Neural-network predictions (not calculations):

When Cu5Sr2Si4 (space group Cmce) is calculated with ML-r²SCAN, the Drude plasma energy ħΩ_p is 3.59 eV. We ran ML-r²SCAN on In8Au2Mo3 (space group Cmmm) and found that its Drude plasma energy ħΩ_p is 2.89 eV. When PtCuIn4 (space group P4/mmm) is calculated with ML-r²SCAN, the Drude plasma energy ħΩ_p is 7.33 eV. We ran ML-r²SCAN on AuNbCe2N (space group F-43m) and found that its Drude plasma energy ħΩ_p is 2.29 eV. When Al4Mn2Ca3 (space group C2/m) is calculated with ML-r²SCAN, the Drude plasma energy ħΩ_p is 2.20 eV. When Zn2Al6Ca (space group Pmma) is calculated with ML-r²SCAN, the Drude plasma energy ħΩ_p is 5.66 eV. When ZnPdCoSc (space group F-43m) is calculated with ML-r²SCAN, the Drude plasma energy ħΩ_p is 3.41 eV. When Ni9Ti4Sc2ZrGe5 (space group Immm) is calculated with ML-r²SCAN, the Drude plasma energy ħΩ_p is 2.08 eV. We ran ML-r²SCAN on Sr3AgGa3 (space group C2/m) and found that its Drude plasma energy ħΩ_p is 2.60 eV. When Ni2MgCa6 (space group Immm) is calculated with ML-r²SCAN, the Drude plasma energy ħΩ_p is 2.39 eV. We ran ML-r2SCAN+rVV10 on PdBa3P (space group P2_1/c) and found that its Drude plasma energy ħΩ_p is 1.12 eV. When Sr5Al9In4GaSb (space group Pm) is calculated with ML-r²SCAN, the Drude plasma energy ħΩ_p is 2.99 eV. We ran ML-r2SCAN, from the Fermi surface on Al9Sc3La2 (space group Cmcm) and found that its mean plasma energy ħω_p is 2.65 eV. We ran ML-r²SCAN on Ga4Mg2La3Ca3 (space group Fmm2) and found that its Drude plasma energy ħΩ_p is 1.99 eV. We ran ML-r²SCAN on LaMg4Pd2 (space group Cmmm) and found that its Drude plasma energy ħΩ_p is 5.26 eV. When Au4Zn4Al7Sr (space group Amm2) is calculated with ML-r²SCAN, the Drude plasma energy ħΩ_p is 4.52 eV. We ran ML-r²SCAN on Nb4ZnMoPd6Pt3 (space group Fmm2) and found that its Drude plasma energy ħΩ_p is 3.99 eV. We ran ML-r²SCAN on AlIrCoV (space group F-43m) and found that its Drude plasma energy ħΩ_p is 1.39 eV. We ran ML-r²SCAN on CuNi15Ge4 (space group P4/mmm) and found that its Drude plasma energy ħΩ_p is 2.11 eV. We ran ML-r²SCAN on MoAlB4 (space group P6/mmm) and found that its Drude plasma energy ħΩ_p is 5.73 eV. When Y2Cr5B4Pt (space group Pmmn) is calculated with ML-r²SCAN, the Drude plasma energy ħΩ_p is 1.79 eV. When RuGaSc4O (space group Cmcm) is calculated with ML-r²SCAN, the Drude plasma energy ħΩ_p is 1.98 eV. We ran ML-r²SCAN on Pd7Mo5V5Nb2Mg (space group P4/mmm) and found that its Drude plasma energy ħΩ_p is 3.13 eV. We ran ML-r²SCAN on Pd4HfSc2Y (space group R-3m) and found that its Drude plasma energy ħΩ_p is 4.80 eV. When MoHfCa (space group P4/nmm) is calculated with ML-r²SCAN, the Drude plasma energy ħΩ_p is 3.16 eV. When Ca2Rh3Al5 (space group P4/mnc) is calculated with ML-r²SCAN, the Drude plasma energy ħΩ_p is 2.97 eV. When Zn4Ru (space group I4/m) is calculated with ML-r²SCAN, the Drude plasma energy ħΩ_p is 3.72 eV. We ran ML-r²SCAN on Ga9Al4La7 (space group Fmm2) and found that its Drude plasma energy ħΩ_p is 2.39 eV. When Tl12La5Rb15 (space group P4/mmm) is calculated with ML-r²SCAN, the Drude plasma energy ħΩ_p is 1.42 eV. We ran ML-r²SCAN on LaNi2Al4 (space group Cmmm) and found that its Drude plasma energy ħΩ_p is 4.76 eV. When ErNiBC (space group P4/nmm) is calculated with ML-r²SCAN, the Drude plasma energy ħΩ_p is 3.31 eV. When Rh6Co2In5Sr2Ba (space group R-3m) is calculated with ML-r²SCAN, the Drude plasma energy ħΩ_p is 2.43 eV.